Machine-learning estimates, not calculations

estimated hybrid DFT (HSE06) predicts that a Cu dopant on a Si site complexed with a Zr dopant on a Si site in α-quartz silicon dioxide (remark: shallow levels aren't counted) has a transition level below conduction band (+1/0) of 7.52 eV.

estimated hybrid DFT (HSE06) gives antisite Ga on the As sublattice complexed with interstitial vanadium in zinc-blende gallium(III) arsenide a binding energy (positive if they attract) (Fermi level at the valence band's top) of 0.83 eV.

ML-hybrid DFT (HSE06) predicts that an In dopant on a Si site complexed with the O vacancy in zirconium orthosilicate (ZrSiO4) in I4_1/amd has a binding energy (positive if they attract) (In_Si(-1) + v_O(+2) → In_Si–v_O(+1)) of 1.81 eV.

surrogate DFT (r2SCAN) gives F_i diffusion in scandium(III) oxide (Sc2O3) in Ia-3 (bixbyite, +1 charge state) a migration barrier of 2.21 eV.

ML-estimated hybrid DFT (HSE06) gives a vacancy of Zn next to interstitial Cr in ZnTe in F-43m (remark: shallow levels aren't counted) a transition level above valence band (0/-1) of 0.87 eV.

ML-hybrid DFT (HSE06) gives interstitial Cu complexed with interstitial K in α-aluminium oxide in R-3c a binding energy (positive if they attract) (Cu_i(+3) + K_i(+1) → Cu_i–K_i(+4)) of -0.87 eV.

ML-estimated hybrid DFT (HSE06) gives a P dopant on a Si site complexed with a vanadium dopant on a Ge site in zinc-blende Si0.5Ge0.5 (alloy with ordered site occupancy) a binding energy (positive if they attract) (P_Si(+1) + vanadium_Ge(+1) → P_Si–vanadium_Ge(+2)) of -0.12 eV.

ML-estimated hybrid DFT (HSE06) gives a Sc dopant on a Ga site complexed with a Sr dopant on a Ga site in CuAu-I ordered In0.5Ga0.5As (alloy with ordered site occupancy) a binding energy (positive if they attract) (Sc_Ga(0) + Sr_Ga(0) → Sc_Ga–Sr_Ga(0)) of 0.02 eV.

estimated hybrid DFT (HSE06) gives Ga on Ge's site next to interstitial Cu in diamond-cubic Ge in Fd-3m a binding energy (positive if they attract) (Fermi level at mid-gap) of 0.41 eV.

estimated hybrid DFT (HSE06) gives a Mg dopant on a Mo site complexed with a Nb dopant on a Mo site in molybdenite (molybdenum(IV) sulfide) in P6_3/mmc a binding energy (positive if they attract) (Fermi level at mid-gap) of -0.46 eV.

estimated hybrid DFT (HSE06) predicts that an As dopant on an O site complexed with a B dopant on a Ti site in antiferrodistortive strontium titanium oxide (remark: shallow levels aren't counted) has a transition level above valence band (+4/+2) of 1.69 eV.

ML-hybrid DFT (HSE06) predicts that a Zr dopant on a Hf site complexed with interstitial Co in hafnon (hafnium orthosilicate) (remark: shallow levels aren't counted) has a transition level below conduction band (-1/-2) of 0.65 eV.

ML-predicted DFT (r2SCAN) gives Mo_i diffusion in germanium oxide (GeO2) in P3_121 (α-quartz, +4 charge state) a migration barrier of 1.45 eV.

surrogate DFT (r2SCAN) predicts that C_i diffusion in cadmium(II) telluride (CdTe) in F-43m (zinc-blende, neutral) has a migration barrier of 0.77 eV.

ML-hybrid DFT (HSE06) predicts that a Hf dopant on a Zn site complexed with a Lu dopant on a Ga site in indium gallium zinc oxide (InGaZnO4) in P2/m (alloy with ordered site occupancy) has a binding energy (positive if they attract) (between neutral defects) of 0.15 eV.

estimated hybrid DFT (HSE06) gives a Ta dopant on a Hf site complexed with interstitial vanadium in m-hafnium dioxide (remark: shallow levels aren't counted) a transition level above valence band (-1/-2) of 5.38 eV.

surrogate hybrid DFT (HSE06) predicts that a Ti dopant on a Hf site complexed with interstitial N in ordered Hf0.5Zr0.5O2 in Pc (alloy with ordered site occupancy) (remark: shallow levels aren't counted) has a transition level above valence band (+4/+3) of 0.58 eV.

ML-predicted hybrid DFT (HSE06) predicts that a Mg dopant on an In site complexed with a Te dopant on an O site in bixbyite indium sesquioxide in Ia-3 (remark: shallow levels aren't counted) has a transition level above valence band (+1/-1) of 1.96 eV.

ML-hybrid DFT (HSE06) predicts that a Ga dopant on a N site complexed with a Sc dopant on an Al site in w-aluminium nitride (remark: shallow levels aren't counted) has a transition level above valence band (+1/0) of 2.42 eV.

ML-estimated hybrid DFT (HSE06) gives a Ga dopant on an O site complexed with a Sc dopant on a Si site in disilicon dinitride oxide (Si2N2O) in Cmc2_1 (remark: shallow levels aren't counted) a transition level above valence band (+4/+3) of 0.38 eV.

surrogate DFT (r2SCAN) predicts that Ti_i diffusion in beryllia (BeO) in P6_3mc (wurtzite, +2 charge state) has a migration barrier of 1.51 eV.

ML-predicted hybrid DFT (HSE06) gives a Cd dopant on a Ga site complexed with a W dopant on a Ga site in β-gallia a binding energy (positive if they attract) (Cd_Ga(-1) + W_Ga(+2) → Cd_Ga–W_Ga(+1)) of 0.92 eV.

ML-hybrid DFT (HSE06) predicts that a substitutional Au atom complexed with interstitial Ni in diamond cubic elemental silicon in Fd-3m (remark: shallow levels aren't counted) has a transition level below conduction band (0/-1) of 0.53 eV.

ML-predicted DFT (r2SCAN) predicts that N_i diffusion in stannic oxide (SnO2) in P4_2/mnm (rutile, -3 charge state) has a migration barrier of 1.38 eV.